Output of a DFT surrogate for possibly hypothetical materials (not calculations):

When the (10-10) surface plane of hexagonal SrTaGe<sub>3</sub> (space group P6<sub>3</sub>/mmc) is calculated with ML-r²SCAN, the surface energy is 0.90 J/m².

We ran ML-r²SCAN on Ga–In–Ge–Sn–O glass (13.3 at.% Ga, 8.9 at.% In, 7.8 at.% Ge, 7 at.% Sn and 63 at.% O) (remark: a learned potential made the glass) and found that its dielectric constant κ (static) is 12.5.

We ran ML-r2SCAN+U on cubic Fe<sub>2</sub>W<sub>2</sub>MoO<sub>12</sub> (space group I2<sub>1</sub>3) and found that its formation enthalpy is -1.96 eV per atom.

When tetragonal ordered CdTe<sub>0.5</sub>S<sub>0.5</sub> (space group P-4m2) is calculated with ML-GW (G₀W₀@HSE06), the estimated VBM–CBM gap is 1.78 eV.

We ran ML-HSE on monoclinic AgCoIO<sub>6</sub> (space group C2) and found that its estimated VBM–CBM gap is 1.50 eV.

When Li2NpSe3 (space group C2/m) is calculated with ML-r2SCAN+rVV10, the modulus of rigidity is 23.8 GPa.

When the (111) surface plane of orthorhombic Ca<sub>6</sub>AlSnAu<sub>4</sub> (space group Pmmm) is calculated with ML-RPBE, the N adsorption energy (RPBE) is -0.58 eV.

When Na(110) deposited on KBr(001) is calculated with ML-r2SCAN+rVV10 with HSE06 band edges, the n-type Schottky barrier is 0.97 eV.

We ran ML-r2SCAN+rVV10 on tetragonal Fr3MnH5 (space group I4/mcm) and found that its estimated VBM–CBM gap is 2.37 eV.

When LaScCu2S4 (space group P63/mmc) is calculated with ML-r2SCAN+rVV10, the electron effective mass m* is 1.06 m_0.

We ran ML-r²SCAN on orthorhombic Fe<sub>48</sub>CoGe<sub>15</sub> (space group Fmm2) and found that its intraband plasma frequency is 3.69 eV.

When monoclinic B<sub>15</sub>YO<sub>24</sub> (space group Pm) is calculated with ML-r2SCAN, averaged at 300 K, over all directions, the direction-averaged hole mass is 8.9 m_0.